crystal; space group; method; incompressibility [GPa]
WB4; #166; ML-r2SCAN+rVV10; 297